Cd2TeO5 (space group Pm), at 300 K | ML-r2SCAN | isotopically pure lattice thermal conductivity 2.1 W/m·K
non-crystalline As0.3P0.46Se0.24 | ML-r2SCAN with HSE06's shift (remark: a learned potential made the glass; this method failed a lab check) | estimated Tauc gap energy E_T 1.2 eV
K(110) on Y2Si2O7(111) (thortveitite structure) | ML-r2SCAN+rVV10 with HSE06 band edges | Schottky barrier Φ_n 1.2 eV
Ba2Nb5O9(001) contact on 4H SiC(10-10) | ML-r2SCAN+rVV10 with HSE06 band edges (remark: this method failed a lab check) | Schottky barrier Φ_n 1.7 eV
Ga2S3 (space group Cc) | ML-r2SCAN+rVV10 | lattice contribution to the thermal conductivity at 300 K (directional average, single isotope per element, r2SCAN + BTE) 9 W/m·K
Nd4ZnTe3 (space group Pm-3m), (110) surface | ML-r2SCAN+rVV10 | E_vac − E_F 3.1 eV
Si0.6875Ge0.1875Sn0.125/Si0.875Ge0.125 heterojunction, pseudomorphic on Ge(110) | ML-HSE06 + spin-orbit coupling (remark: this method failed a lab check) | conduction band lineup (Si0.875Ge0.125 measured from Si0.6875Ge0.1875Sn0.125) -0.2 eV
a-W0.81Hf0.11B0.08 | ML-r2SCAN (remark: a learned potential made the glass; the modulus is about 15% above a fully relaxed glass's) | tensile modulus 209 GPa
Ta3Fe8Ca (space group P3m1) | ML-r2SCAN | E_form 0.0 eV per atom
amorphous Zr44Sn27Zn15In14 oxide | ML-r2SCAN+rVV10 (remark: a learned potential made the glass) | formation energy E_f -2.6 eV per atom
La2Cu4AuSb3 (space group P-4m2) | ML-r2SCAN | estimated E_gap 0.0 eV
Ti7PtO16 (space group P21/m, #11) | ML-HSE06 | estimated E_gap 2.9 eV
ScGa2/SiGe(110) Schottky junction | ML-r2SCAN | interfacial energy 0.6 J/m^2
CsIO3 (space group R3c) | ML-r2SCAN | static dielectric constant 8
Ge4TeP2Se8 (space group Cm, #8) | ML-HSE06 | ε_∞ 14
BiBa2SbO6 (space group R-3, #148), K(Ba), at the allowed chemical potentials that minimize its formation energy | ML-r2SCAN with HSE06 band edges (remark: further charges may be stable) | defect formation energy with E_F halfway between the VBM and CBM -0.7 eV